{"formula": "BaCoCl4", "sg": "I41/amd", "xc": "ML-r2SCAN+U+rVV10", "electron mass m* in the basal (ab) plane [m_e]": 22.9}
{"formula": "Na₂O₆RuTe", "sg": "R3, #146", "xc": "ML-DFT (r2SCAN)", "electron mass m* in the basal (ab) plane [m_e]": 11.5}
{"formula": "Mg₂P₂Sr", "sg": "I4/mmm, #139", "xc": "ML-DFT (r2SCAN)", "electron mass m* in the basal (ab) plane [m_e]": 0.37}
{"formula": "Ba₃O₆Sn₂Sr", "sg": "P-3m1, #164", "xc": "ML-DFT (r2SCAN)", "electron mass m* in the basal (ab) plane [m_e]": 0.57}